{"formula": "Fe3Si contact on Si(100), with segregated Ba", "xc": "ML-r2SCAN", "interfacial energy γ [J m-2]": 1.96}
{"formula": "ML GaTe supported on Tl(0001)", "xc": "ML-r2SCAN+rVV10", "work of adhesion W_adh for rigid separation [J m-2]": 0.37}
{"formula": "CH2MnN3", "sg": "R-3", "xc": "ML-HSE06", "optical permittivity ε_opt": 4.01}
{"formula": "Fe4NbHf", "sg": "F-43m", "case": "Fe_Hf–Hf_Fe double antisite, charge: 0", "xc": "ML-r2SCAN", "defect formation energy E_form of a closely spaced antisite pair [eV]": 1.20}
{"formula": "Ag2Mn", "sg": "I4/mmm", "xc": "ML-PBEsol", "ρ(300 K) [micro-ohm cm]": 4.03}
{"formula": "Ga4Zn4RaCs2Sb8O32", "sg": "P2", "xc": "ML-r2SCAN", "predicted band gap [eV]": 2.22}
{"formula": "a-Lu0.7Si0.3O1.65/ML WS2", "xc": "ML-r2SCAN with hybrid band edges", "remark": "a learned potential made the glass; this method failed a lab check", "electron barrier height [eV]": 2.65}
{"formula": "Hf4CaO9", "sg": "I212121", "xc": "ML-HSE06", "predicted band gap [eV]": 5.85}
{"formula": "CrW2B6", "sg": "Cmcm", "xc": "ML-r2SCAN", "bulk elastic modulus [GPa]": 305}
{"formula": "YAl0.25In0.75O3/KNb0.5Sb0.5O3 heterojunction, pseudomorphic on BaZr0.75Sn0.25O3(001)", "xc": "an ML model of a dielectric-dependent hybrid+SOC", "remark": "this method failed a lab check", "valence band offset of the first layer with respect to the second layer [eV]": 0.09}
{"formula": "RhGa contact on InGaP2(110)", "xc": "ML-r2SCAN", "interfacial energy γ [J m-2]": 0.83}
{"formula": "InRhNb2O8", "sg": "C2/m", "xc": "ML-r2SCAN", "high-frequency dielectric constant ε∞ (r2SCAN)": 5.91}
{"formula": "Sc6Rh2Au", "sg": "Immm", "xc": "ML-r2SCAN", "bulk elastic modulus [GPa]": 91}
{"formula": "YSi2(10-10) [P6/mmm] contact on BaMg2P2(0001) [P-3m1]", "xc": "ML-r2SCAN+rVV10 with HSE06 band edges", "remark": "this method failed a lab check", "barrier height ΦBn [eV]": 0.59}
{"formula": "Cd2HgO3", "sg": "R-3m", "case": "point defect F_O", "xc": "ML-HSE06", "remark": "further charges may be stable", "E(+1/0) - E_VBM [eV]": 1.31}
{"formula": "a-Ti0.9Zr0.1O2/GaSb", "xc": "ML-r2SCAN with hybrid band edges", "remark": "a learned potential made the glass; this method failed a lab check", "electron barrier height [eV]": 0.79}
{"formula": "Sn2Au2AgLu(001) surface", "sg": "P-4m2", "xc": "ML-r2SCAN", "surface formation energy [J m-2]": 0.94}
{"formula": "Au6TaLiO6F24", "sg": "P-1", "xc": "ML-r2SCAN+rVV10", "shear modulus [GPa]": 10.2}
{"formula": "AgVMoTeO8", "sg": "C2", "xc": "ML-HSE06", "predicted band gap [eV]": 3.16}
{"formula": "RbEu(BH4)3", "sg": "P21212", "xc": "ML-HSE06", "predicted band gap [eV]": 3.66}
{"formula": "ordered Ti3In0.75Al0.25(001) surface", "sg": "P4/mmm", "xc": "an ML model of the study of adsorption in HSE06 (starting from r2SCAN's structures)", "H adsorption energy (HSE06) [eV]": -1.16}
{"formula": "Sr3Si on amorphous HfSiO4", "xc": "ML-r2SCAN", "remark": "a learned potential made the glass; this method failed a lab check", "effective workfunction Φ_eff [eV]": 3.60}
{"formula": "monoclinic strontium zinc tungstate", "case": "T = 300 K", "xc": "ML-r2SCAN", "monoisotopic lattice thermal conductivity [W m⁻¹ K⁻¹]": 2.55}
{"formula": "NaRb2SbCl6", "sg": "Fm-3m", "xc": "ML-r2SCAN+rVV10", "shear modulus [GPa]": 12.2}
{"formula": "CrCu2Se4 (2L)", "xc": "ML-r2SCAN+rVV10", "remark": "this method failed a lab check", "work of adhesion [J m-2]": 0.354}
{"formula": "ScPd4Ga", "sg": "R3m", "case": "(11-20) surface", "xc": "ML-r2SCAN", "E_vac − EF [eV]": 4.35}
{"formula": "PaScCaO5", "sg": "C2/c", "xc": "ML-r2SCAN+U", "electron effective mass m* [m_e]": 22.3}
{"formula": "Al2CTe", "sg": "I-42d", "xc": "ML-r2SCAN", "shear modulus [GPa]": 61}
{"formula": "film of Mo(110) on RuO2(100)", "xc": "ML-r2SCAN+rVV10", "remark": "this method failed a lab check", "interfacial work of separation [J m-2]": 4.48}
{"formula": "ScAgP2Se6", "sg": "P-31c", "case": "point defect N_Se", "xc": "ML-HSE06", "remark": "further charges may be stable", "E(0/-1) - E_VBM [eV]": 0.31}
{"formula": "In2Ni9Bi2TePt2", "sg": "P-62m", "case": "In_Bi–Bi_In double antisite, charge: 0", "xc": "ML-r2SCAN", "defect formation energy E_form of a closely spaced antisite pair [eV]": 0.09}
{"formula": "Na2HgO2(110) [I4/mmm]/CaS(100) [Fm-3m] heterojunction, lattice match 2", "xc": "ML-r2SCAN+rVV10 with HSE06 band edges", "valence band offset of the film with respect to the substrate [eV]": -1.23}